Machine-learning estimates, not calculations

| compound | system | functional | remark | donor level (+/0) above Ev [eV] |
|---|---|---|---|---|
| zinc blende BN | defect pair of an aluminum substitutional on boron and an yttrium substitutional on boron | ML-hybrid DFT (HSE06) | shallow levels aren't counted | 0.72 |